# Predictions of a model fitted to DFT for real and hypothetical materials (not first-principles results)

ML-DD-RSH-CAM gives interstitial H in LaTa3O9 in C2/m (remark: further charges may be stable) a (0/+1) thermodynamic transition level above the valence band edge of 4.8 eV.

ML-DFT-r2SCAN predicts that IrSn2/InGaAs2(001) has an interface energy of 0.9 J m-2.

ML-r2SCAN with HSE06 band edges predicts that Rh2Sn/O-terminated diamond(100) (remark: this method failed a lab check) has a ΦBn of 2.9 eV.

ML-DFT-r2SCAN predicts that ordered Zr0.75Ti0.25O2 in No. 3 (temperature: 300) has an average lattice thermal conductivity κL at 300 K without isotope scattering (Boltzmann transport equation, r2SCAN) of 4 W/(m K).

an ML model of the study of adsorption in HSE06+D4 (starting from r2SCAN+rVV10's structures) gives the (11-20) Er3CuGeS7 surface in No. 173 a CO adsorption energy (HSE06+D4) of -0.8 eV.

ML-r2SCAN+rVV10 gives bilayer FePS3 (remark: this method failed a lab check) an interfacial work of separation of 0.27 J m-2.

ML-r2SCAN with HSE06 band edges predicts that Mg substituting for Y in yttrium vanadate in No. 141 (under the most favorable growth conditions for the defect) (remark: further charges may be stable) has a defect formation energy at mid-gap of 1.5 eV.

ML-r2SCAN+U gives CoCr3(AsO4)4 in No. 6 an effective mass of a hole (m*h) of 6 m_e.

ML-r2SCAN and r2SCAN+rVV10 gives C3H7MgNO7 in No. 2 a clamped-ion dielectric permittivity ε(∞) of 2.3.

ML-DFT-r2SCAN predicts that the (1 1 1) NiPbN2O3 surface in No. 227 has a surface energy γ of 0.3 J m-2.

ML-DFT-r2SCAN gives Ca3Mn2Sn7 in No. 65 a formation energy per atom of -0.3 eV/atom.

ML-r2SCAN+rVV10 gives K3Si2As5S15 in Cmc21 (at 300 K) an isotope-pure lattice thermal conductivity (LTC) of 0.4 W/(m K).